Task: estimate the ML-r²SCAN result for a-Al-Y-O-N (cation ratio Al:Y = 90:10, N/(N+O) = 0.33) (remark: a learned potential made the glass).
Answer: form. energy -2.5 eV per atom

Q: What does ML-r²SCAN give for amorphous Al40Si35Mg25 oxide (remark: a learned potential made the glass)?
A: The form. energy is -3.0 eV per atom.

Q: What does ML-r²SCAN give for amorphous Sb62La38 oxynitride with 13% N (remark: a learned potential made the glass)?
A: The form. energy is -2.2 eV per atom.

Q: What does ML-r²SCAN give for a-Mg-Ga-O-N (cation ratio Mg:Ga = 54:46, N/(N+O) = 0.11) (remark: a learned potential made the glass)?
A: The form. energy is -2.3 eV per atom.

Q: What does ML-r²SCAN+D3 give for a-Ga–Si–As–S (15 at.% Ga, 31 at.% Si, 12 at.% As and 42 at.% S) (remark: a learned potential made the glass)?
A: The form. energy is -0.4 eV per atom.

Q: What does ML-r²SCAN give for amorphous Si49Ta30Ti13Al8 oxynitride with 31% N (remark: a learned potential made the glass)?
A: The form. energy is -2.3 eV per atom.

Q: What does ML-r²SCAN give for a-AlSiTiOx (Al:Si:Ti = 50:43:7) (remark: a learned potential made the glass)?
A: The form. energy is -3.0 eV per atom.

Q: What does ML-r²SCAN+D3 give for a-Ga–Ge–As–Sb–Te (13 at.% Ga, 40 at.% Ge, 22 at.% As, 7 at.% Sb and 18 at.% Te) (remark: a learned potential made the glass)?
A: The form. energy is 0.0 eV per atom.

Task: estimate the ML-r²SCAN+D3 result for a-Ga–S (21 at.% Ga and 79 at.% S) (remark: a learned potential made the glass).
Answer: form. energy -0.2 eV per atom

Task: estimate the ML-r²SCAN result for amorphous Si86Al11Tm3 oxide (remark: a learned potential made the glass).
Answer: form. energy -2.9 eV per atom

Task: estimate the ML-r²SCAN result for amorphous La60Si23Al17 oxide (remark: a learned potential made the glass).
Answer: form. energy -3.5 eV per atom

Task: estimate the ML-r²SCAN result for a-Si-Ti-Y-O-N (cation ratio Si:Ti:Y = 63:28:9, N/(N+O) = 0.24) (remark: a learned potential made the glass).
Answer: form. energy -2.5 eV per atom

Task: estimate the ML-r²SCAN result for a-SiAlLaOx (Si:Al:La = 49:34:17) (remark: a learned potential made the glass).
Answer: form. energy -3.1 eV per atom

Task: estimate the ML-r²SCAN result for a-Si-Mg-O-N (cation ratio Si:Mg = 79:21, N/(N+O) = 0.35) (remark: a learned potential made the glass).
Answer: form. energy -2.2 eV per atom

Q: What does ML-r²SCAN give for a-Si-Sc-O-N (cation ratio Si:Sc = 56:44, N/(N+O) = 0.22) (remark: a learned potential made the glass)?
A: The form. energy is -2.8 eV per atom.

Q: What does ML-r²SCAN give for a-Si-Y-O-N (cation ratio Si:Y = 83:17, N/(N+O) = 0.09) (remark: a learned potential made the glass)?
A: The form. energy is -2.8 eV per atom.

Q: What does ML-r²SCAN give for a-ScSiAlOx (Sc:Si:Al = 58:26:16) (remark: a learned potential made the glass)?
A: The form. energy is -3.4 eV per atom.

Task: estimate the ML-r²SCAN result for a-Si-Mg-O-N (cation ratio Si:Mg = 88:12, N/(N+O) = 0.2) (remark: a learned potential made the glass).
Answer: form. energy -2.5 eV per atom

Task: estimate the ML-r²SCAN result for amorphous Ga73Ti27 oxide (remark: a learned potential made the glass).
Answer: form. energy -2.5 eV per atom

Task: estimate the ML-r²SCAN+D3 result for a-Si–As–Te–S (9 at.% Si, 36 at.% As, 13 at.% Te and 42 at.% S) (remark: a learned potential made the glass).
Answer: form. energy -0.2 eV per atom

Task: estimate the ML-r²SCAN result for a-AlLaYSiOx (Al:La:Y:Si = 33:32:23:12) (remark: a learned potential made the glass).
Answer: form. energy -3.5 eV per atom

Task: estimate the ML-r²SCAN result for amorphous As47Al37Y16 oxynitride with 40% N (remark: a learned potential made the glass).
Answer: form. energy -2.0 eV per atom

Q: What does ML-r²SCAN give for amorphous As73La27 oxide (remark: a learned potential made the glass)?
A: The form. energy is -2.3 eV per atom.

Q: What does ML-r²SCAN give for amorphous Mg51Ge49 oxide (remark: a learned potential made the glass)?
A: The form. energy is -2.5 eV per atom.